ML-r2SCAN+rVV10 with HSE06 band edges predicts that GaN (11$\bar{2}$0) [P6$_{3}$mc] on LiO (0001) [P6$_{3}$/mmc] has a valence band lineup (GaN measured from LiO) of -0.27 eV. ML-r2SCAN with HSE06's shift gives glassy 50.4Lu$_{2}$O$_{3}$-49.6SrO (mol%) (remark: a learned potential made the glass; this method failed a lab check) a predicted Tauc band gap of 4.56 eV. ML-r2SCAN with HSE06's shift gives glassy As$_{32}$Ge$_{24}$S$_{23}$Te$_{21}$ (remark: a learned potential made the glass; this method failed a lab check) a predicted Tauc band gap of 0.88 eV. ML-DFT (r2SCAN) gives the interface between YGe and InAlP$_{2}$ (001) an interfacial energy γ of -0.55 J/m². ML-r2SCAN+rVV10 with HSE06 band edges gives Rb$_{2}$S$_{5}$ (001) [P2$_{1}$2$_{1}$2$_{1}$] on SnO$_{2}$ (100) [P4$_{2}$/mnm], lattice match 2 a valence band lineup (Rb$_{2}$S$_{5}$ measured from SnO$_{2}$) of 2.33 eV. an ML model of a learned potential gives amorphous La57Al19Si18Ta6 oxide a mass per unit volume of 5.31 g/cm³. ML-r2SCAN+rVV10 predicts that Pd7Sb [P4/mmm] has an E$_{form}$ of -0.22 eV atom⁻¹. ML-DFT (r2SCAN) predicts that ZnBeMg$_{2}$Se$_{4}$(210) surface [P2, No. 3] (from the bulk band edges) has an E$_{vac}$ − E$_{VBM}$ of 6.29 eV.